These calculated values have been blurred a little, so none is exact

| compound | space group | system | functional | remark | result |
|---|---|---|---|---|---|
| SrTiO3 | I4/mcm | F migration by the interstitial mechanism, tetragonal, charge +1 | approximate r2SCAN | r2SCAN's barrier changed by +0.56 eV from the smaller supercell to the larger, so it may not be converged in the cell's size; At the highest saddle the closed shell isn't the lowest electronic state | migration barrier (in all three dimensions) 2.78 eV |
| MoS2 | P63/mmc | Ge migration by the interstitial mechanism, bulk 2H, charge +2 | approximate HSE06 | r2SCAN's barrier changed by -0.16 eV from the smaller supercell to the larger, so it may not be converged in the cell's size | migration energy (within the (0 0 1) plane) 1.31 eV |
| SiC | - | interstitial Ta in charge state 0, 4H, unpaired electrons: 1 | approximate r2SCAN | - | migration barrier (within the (0 0 1) plane) 1.99 eV |
| ZnTe | F-43m | As on interstitial sites in charge state -1, zinc-blende | approximate r2SCAN | - | energy barrier for diffusion (excluding formation) (in all three dimensions) 0.29 eV |
| In0.5Ga0.5As, with In and Ga in alternate (001) planes (the real alloy is mostly random) | - | Br(i) in the +1 charge state | approximate HSE06 | - | rate-limiting migration barrier (within the (0 0 1) plane) 1.5 eV |
| BeO | P63mc | S_O bound to a nearest-neighbour O vacancy [0], wurtzite | approximate HSE06 | At the highest saddle the closed shell isn't the lowest electronic state | diffusion barrier (within the (0 0 1) plane) 5.17 eV |
| YOF | R-3m | H migration by the interstitial mechanism, rhombohedral, charge +1 | approximate HSE06 | - | migration barrier (within the (0 0 1) plane) 0.14 eV |
| Sc2O3 | Ia-3 | vacancy-mediated Cl diffusion, bixbyite, on O's site, paired with a vacancy of O, charge +3 | approximate r2SCAN | - | long-range migration barrier (in all three dimensions) 1.99 eV |
| θ-Al2O3 | - | interstitial C atom carrying total charge -2 | approximate HSE06 | - | activation energy for migration (along [0 1 0]) 1.25 eV |
| cubic BN | - | interstitial Si atom in charge state 0 | approximate r2SCAN | At the highest saddle the closed shell isn't the lowest electronic state | migration barrier (in all three dimensions) 5.7 eV |
| Y3Al5O12 | Ia-3d | interstitial Ca atom [+2], garnet | approximate r2SCAN | - | energy barrier for diffusion (excluding formation) (in all three dimensions) 0.6 eV |
| Si3N4 | - | +2 state of the Zr interstitial, β-phase, unpaired electrons: 2 | approximate r2SCAN | - | migration energy (along [0 0 1]) 0.43 eV |